Calculated results with some random noise added

AlAs, vacancy–C defect pair (VAs–CAs) | approximate HSE | binding energy of the complex (C_As^{-} + v_As^{+} → (C_As-v_As)^{0}, positive = bound) 0.6 eV
θ-Al2O3, H–H defect pair (H_i–H_i) | approximate HSE | (0/2+) CTL above the VBM 3.64 eV